Approximate values from a learned model for possibly hypothetical materials:

CoHgS2 (space group P21/c) was studied in ML-r²SCAN+rVV10, where its cohesive energy equals 3.2 eV/atom.

Within ML-r2SCAN, OsBeSi (space group P$\bar{6}$m2) is found to have a cohesive energy of 5.8 eV/atom.

Y$_{8}$As$_{3}$PSe$_{3}$ (space group R$\bar{3}$m) was studied in ML-r²SCAN+rVV10, where its cohesive energy equals 5.5 eV/atom.

Within ML-r2SCAN, SrSeF6 (space group R-3m) is found to have a cohesive energy of 3.9 eV/atom.